Estimates, from a fitted model

For each compound: ML-estimated static dielectric constant; ML-estimated Young's modulus [GPa]; ML-estimated bulk modulus K [GPa]
CdHfO3: 19.2 182 168
Cd3SeO6: 10.6 78 98
Sr2BaSi3O9: 9.6 108 83
MnBi2IClO8 (#9): 22.3 59 52
Mn2CdPd2O7: 14.1 136 148
SrCs6S4O16: 7.3 31.1 27.5
KPCO: 6.1 20.6 16.5
Ba1.88Pb0.12YNbCe0.016O6.032: 53 192 143